Output of a DFT surrogate.

[ML-HSE06] SrNpSiIn6 (space group P-31c, #163): predicted band gap = 0.00 eV
[ML-HSE06] Na3NdMgSe4 (sodium neodymium magnesium selenide) (space group Immm, #71) (remark: 4f levels left out): predicted band gap = 2.52 eV
[ML-HSE06] Mg6Ga2N (magnesium gallium nitride) (space group P4/mmm, #123): predicted band gap = 0.00 eV
[ML-HSE06] Li3Mg2Ga2OsO9 (space group Cc, #9): predicted band gap = 2.55 eV
[ML-GW (G0W0 from r2SCAN)] HfZrNi2O6 (hafnium zirconium nickel oxide) (space group P1, #1): predicted band gap = 4.15 eV
[ML-HSE06] Mg2GeSiAs4 (space group I-4, #82): predicted band gap = 1.79 eV
[ML-HSE06] SrCa2Zn3Te2O12 (space group I41/acd, #142): predicted band gap = 3.86 eV
[ML-HSE06] Ba2CaHfH2O4 (space group P4/mbm, #127): predicted band gap = 4.42 eV
[ML-HSE06] Ca2LaCu2CoO7 (space group Pmmm): predicted band gap = 1.64 eV
[ML-HSE06] Gd4Ge3O12 (space group I-43d): predicted band gap = 5.62 eV
[ML-HSE06] Zn5In2S8 (space group P2): predicted band gap = 2.69 eV
[ML-HSE06] (ClF6)(InF4) (space group P4/n, #85): predicted band gap = 4.20 eV
[ML-HSE06] MgTi2Sb2Se4 (space group P-3m1, #164): predicted band gap = 0.00 eV
[ML-HSE06] La4CuNiO8 (lanthanum copper nickel oxide) (space group C2/m, #12): predicted band gap = 2.91 eV
[ML-HSE06+D3] Al7GaAg8Te12S4 (space group P-4, #81): predicted band gap = 1.94 eV
[ML-HSE06] RbTl3CdAgI3Br4 (space group P-1): predicted band gap = 3.13 eV
[ML-HSE06] HfVSbO6 (space group Pbcn, #60): predicted band gap = 3.17 eV
[ML-HSE06] NaGd6Zr15V2O44 (space group P1): predicted band gap = 2.99 eV
[ML-HSE06] PbGe3O8 (space group P3221): predicted band gap = 3.55 eV
[ML-HSE06] Ca2AlF7 (calcium aluminum fluoride) (space group P42/nmc, #137): predicted band gap = 9.43 eV
[ML-HSE06] Ba3Mg2SnB4O13 (space group Fdd2, #43): predicted band gap = 5.58 eV
[ML-HSE06] Tb21TlRu3I37Cl5 (space group Cmmm, #65) (remark: 4f levels left out): predicted band gap = 0.88 eV
[ML-HSE06] Na4GaCl5 (space group C2/m): predicted band gap = 4.68 eV
[ML-HSEsol] Cu2MgSnTe2Se2 (space group C2, #5): predicted band gap = 0.91 eV